Surrogate-model predictions

ML-hybrid DFT (HSE06) gives Ba on Ga's site next to Mo on Ga's site in zinc-blende GaAs [F-43m] (remark: shallow levels aren't counted) a (+2/+1) thermodynamic transition level above the valence band edge of 0.02 eV.

ML-hybrid DFT (HSE06) gives the Se<sub>O</sub>–B<sub>Si</sub> center in alpha-quartz SiO<sub>2</sub> (remark: shallow levels aren't counted) a (+1/0) thermodynamic transition level above the valence band edge of 2.5 eV.

ML-estimated hybrid DFT (HSE06) gives Ba on In's site next to a vacancy of In in zinc-blende InP [F-43m] (remark: shallow levels aren't counted) a (0/-1) thermodynamic transition level above the valence band edge of 0.73 eV.

ML-predicted hybrid DFT (HSE06) gives the K<sub>Zr</sub>–Al<sub>Zr</sub> center in ordered Hf<sub>0.5</sub>Zr<sub>0.5</sub>O<sub>2</sub> [No. 7] (ordered arrangement of the alloy atoms) (remark: shallow levels aren't counted) a (-1/-2) thermodynamic transition level above the valence band edge of 1.33 eV.

ML-hybrid DFT (HSE06) predicts that Ge on Cu's site next to Na on Cu's site in Cu2O [Pn-3m] (remark: shallow levels aren't counted) has a (+1/0) thermodynamic transition level above the valence band edge of 1.57 eV.

estimated hybrid DFT (HSE06) predicts that the Te<sub>O</sub>–Re<sub>In</sub> center in indium gallium zinc oxide InGaZnO<sub>4</sub> [No. 10] (ordered arrangement of the alloy atoms) (remark: shallow levels aren't counted) has a (+2/+1) thermodynamic transition level above the valence band edge of 2.03 eV.

estimated hybrid DFT (HSE06) gives the Zn<sub>Si</sub>–Al<sub>Si</sub> center in Si (remark: shallow levels aren't counted) a (0/-1) thermodynamic transition level above the valence band edge of 0.28 eV.

surrogate hybrid DFT (HSE06) predicts that Li on Al's site next to interstitial Cr in wurtzite AlN [P63mc] (remark: shallow levels aren't counted) has a (0/-1) thermodynamic transition level above the valence band edge of 3.42 eV.

ML-estimated hybrid DFT (HSE06) predicts that the Cl<sub>O</sub>–C<sub>In</sub> center in c-In<sub>2</sub>O<sub>3</sub> (remark: shallow levels aren't counted) has a (+1/0) thermodynamic transition level above the valence band edge of 2.58 eV.

surrogate hybrid DFT (HSE06) gives F on O's site next to La on Hf's site in monoclinic HfO2 [P21/c] (remark: shallow levels aren't counted) a (+1/0) thermodynamic transition level above the valence band edge of 0.51 eV.

estimated hybrid DFT (HSE06) predicts that Nb on Al's site next to interstitial H in α-Al2O3 [R-3c] (remark: shallow levels aren't counted) has a (0/-1) thermodynamic transition level above the valence band edge of 6.12 eV.

ML-estimated hybrid DFT (HSE06) gives the V<sub>Si</sub>–Re<sub>Si</sub> center in β-Si<sub>3</sub>N<sub>4</sub> [No. 176] (remark: shallow levels aren't counted) a (+1/0) thermodynamic transition level above the valence band edge of 0.59 eV.

estimated hybrid DFT (HSE06) gives the complex formed by a vanadium interstitial defect and a lanthanum-for-hafnium substitution in hafnon (HfSiO<sub>4</sub>) (remark: shallow levels aren't counted) a (0/-1) thermodynamic transition level above the valence band edge of 5.33 eV.

surrogate hybrid DFT (HSE06) predicts that the V<sub>C</sub>–Bi<sub>C</sub> center in cubic diamond (C) (remark: shallow levels aren't counted) has a (-1/-2) thermodynamic transition level above the valence band edge of 4.99 eV.

ML-estimated hybrid DFT (HSE06) predicts that the S<sub>N</sub>–F<sub>N</sub> center in gallium nitride GaN (remark: shallow levels aren't counted) has a (+3/+1) thermodynamic transition level above the valence band edge of 1.94 eV.

ML-estimated hybrid DFT (HSE06) gives the As<sub>Sr</sub>–Al<sub>Ti</sub> center in tetragonal SrTiO<sub>3</sub> [No. 140] (remark: shallow levels aren't counted) a (+3/+2) thermodynamic transition level above the valence band edge of 0.29 eV.

ML-predicted hybrid DFT (HSE06) predicts that the complex formed by a vanadium interstitial defect and a fluorine-for-oxygen substitution in cubic Y<sub>2</sub>O<sub>3</sub> (remark: shallow levels aren't counted) has a (-1/-2) thermodynamic transition level above the valence band edge of 5.44 eV.

ML-estimated hybrid DFT (HSE06) gives the Fe<sub>i</sub>–Al<sub>Ga</sub> center in monoclinic Ga<sub>2</sub>O<sub>3</sub> (remark: shallow levels aren't counted) a (+1/0) thermodynamic transition level above the valence band edge of 3.74 eV.

ML-predicted hybrid DFT (HSE06) gives the Lu<sub>Sn</sub>–In<sub>Sn</sub> center in rutile SnO<sub>2</sub> [No. 136] (remark: shallow levels aren't counted) a (-1/-2) thermodynamic transition level above the valence band edge of 1.38 eV.

ML-estimated hybrid DFT (HSE06) predicts that the V<sub>Si</sub>–Ga<sub>Si</sub> center in sinoite (Si<sub>2</sub>N<sub>2</sub>O) (remark: shallow levels aren't counted) has a (+1/0) thermodynamic transition level above the valence band edge of 0.86 eV.

surrogate hybrid DFT (HSE06) predicts that S on C's site next to interstitial Cu in 4H-SiC [P63mc] (remark: shallow levels aren't counted) has a (+3/+1) thermodynamic transition level above the valence band edge of 1.48 eV.

surrogate hybrid DFT (HSE06) gives C on S's site next to La on Mo's site in 2H-MoS2 [P63/mmc] (remark: shallow levels aren't counted) a (0/-1) thermodynamic transition level above the valence band edge of 0.61 eV.

ML-hybrid DFT (HSE06) predicts that the Cu<sub>i</sub>–Te<sub>F</sub> center in calcium fluoride CaF<sub>2</sub> [No. 225] (remark: shallow levels aren't counted) has a (+1/0) thermodynamic transition level above the valence band edge of 4.08 eV.

estimated hybrid DFT (HSE06) predicts that the V<sub>Te</sub>–Mg<sub>Cd</sub> center in cadmium telluride CdTe (remark: shallow levels aren't counted) has a (+2/0) thermodynamic transition level above the valence band edge of 1.09 eV.